Surrogate-model predictions for possibly hypothetical materials (not calculations).

When CaCo2Si4O12 in C2 is calculated with ML-r2SCAN+U and HSE06, the clamped-ion dielectric permittivity ε(∞) is 3.4.
We ran ML-r2SCAN on P4O6 in Cmcm and found that its r2SCAN high-frequency relative permittivity is 2.9.
We ran ML-r2SCAN on KSn2I4Cl in I4_1/a and found that its r2SCAN high-frequency relative permittivity is 5.1.
When Cs2ZnCuCl6 in I4/mmm is calculated with ML-r2SCAN and r2SCAN+rVV10, the clamped-ion dielectric permittivity ε(∞) is 3.8.
When Ni3Mn3V4O16 in C222_1 is calculated with ML-r2SCAN+U and HSE06, the clamped-ion dielectric permittivity ε(∞) is 4.7.
When Ge3O4 in Pbam is calculated with ML-HSE06, the clamped-ion dielectric permittivity ε(∞) is 4.8.
We ran ML-r2SCAN on Ca(OH)2·H2O in Cc and found that its clamped-ion dielectric permittivity ε(∞) is 2.5.
When Na8ZnHg3F16 in Ccc2 is calculated with ML-HSE06, the clamped-ion dielectric permittivity ε(∞) is 2.2.
We ran ML-HSE06 on Mg7Al22O40 in C2 and found that its clamped-ion dielectric permittivity ε(∞) is 2.8.
We ran ML-r2SCAN+U and HSE06 on tetragonal Ba2CoSi2O7 and found that its clamped-ion dielectric permittivity ε(∞) is 2.9.
When Rb2Zr2NbP3O15 in R-3c is calculated with ML-HSE06, the clamped-ion dielectric permittivity ε(∞) is 3.0.
We ran ML-r2SCAN and r2SCAN+rVV10 on Rb2NaAlN2 in Ibam and found that its clamped-ion dielectric permittivity ε(∞) is 4.3.
We ran ML-r2SCAN on Cs2Rb2InBiF10 in P2_1/m and found that its r2SCAN high-frequency relative permittivity is 2.2.
We ran ML-r2SCAN on TlAl2As3 in Cmc2_1 and found that its r2SCAN high-frequency relative permittivity is 11.
We ran ML-r2SCAN on Na(C2H5O2Pb)(PbO3) in Cc and found that its clamped-ion dielectric permittivity ε(∞) is 3.4.
When Na3Ta6InHO17 in P2_1/c is calculated with ML-HSE06, on the structure from r2SCANh, the ion-clamped dielectric constant from the HSE06 hybrid functional is 4.6.